Approximate values: calculated results with some random noise added.

According to approximate HSE06 hybrid DFT, the pair binding energy (neutral defects, positive means attraction) for a defect pair of a F atom occupying an O lattice site and a Zr atom occupying a Ga lattice site (FO–ZrGa) in beta-Ga2O3 (C2/m) equals about -0.35 eV.
Applied to Ti on Hf's site next to interstitial H in HfZrO4 (Pc, an ordered alloy), approximate HSE06 hybrid DFT gives the pair binding energy (neutral defects, positive means attraction) as about 2.14 eV.
If approximate HSE06 hybrid DFT is used for a defect pair of a Zr atom occupying a Ga lattice site and an O vacancy defect (ZrGa–VO) in beta-Ga2O3 (C2/m), the resulting pair binding energy (neutral defects, positive means attraction) is -0.6 eV.
For a defect pair of a C atom occupying a N lattice site and a Sc atom occupying an Al lattice site (CN–ScAl) in AlN, the pair binding energy (neutral defects, positive means attraction) at the approximate HSE06 hybrid DFT level of theory is about 0.39 eV.
For a defect pair of a Si atom occupying a Hf lattice site and an O vacancy defect (SiHf–VO) in HfZrO4 (Pc, alloy with ordered site occupancy), approximate HSE06 hybrid DFT gives the pair binding energy (neutral defects, positive means attraction) as about 0.93 eV.
[approximate HSE06 hybrid DFT] The pair binding energy (neutral defects, positive means attraction) for a defect pair of a H interstitial defect and a H interstitial defect (H_i–H_i) in rutile GeO2 is about 0.4 eV.
The approximate HSE06 hybrid DFT result for the pair binding energy (neutral defects, positive means attraction) of a defect pair of a Si atom occupying an In lattice site and a F interstitial defect (Si_In–F_i) in bixbyite In2O3 (Ia-3) (remark: Si_In–F_i(0) is lower with its parts further apart; Si_In–F_i can rearrange into a lower defect; F_i can rearrange into a lower defect) is about 2.2 eV.
